Estimates, from a fitted model

For each compound: ML-estimated heat of formation [eV/atom]; ML-estimated atomic volume [Å³ per atom]; ML-estimated highest Γ-point phonon frequency [cm⁻¹]; ML-estimated nanoindentation hardness [gigapascals]
CuSeO4 is -0.82 12.3 940 3.71
Ni4ZrS is -0.60 12.9 360 5.1
Fe2Rb3Cl8 is -1.71 27 320 0.97
NiGa2Dy2Br6Cl8 is -1.61 29 390 1.30
Rb5ReSb2Br15 is -1.23 35 230 0.69
AuSeF7 is -1.38 15.6 750 1.03
Si3Te2O10 is -2.27 13.1 1100 6.6
HfAl1.27Zn1.73 is -0.44 16.6 330 4.25
CuSeF4 is -1.60 14.3 600 1.92
LaZr13 (Fm-3c, No. 226) is -0.05 24 200 2.35
OsV3 is -0.35 13.7 340 8.7
Ge2As2S5 is -0.29 24 410 0.98
Eu2S3 is -2.18 22 280 2.93
LuSeClS3 is -1.13 25 450 1.79
Sc2MgO4 is -3.69 11.7 660 10.1
Eu2V is 0.08 32 170 0.71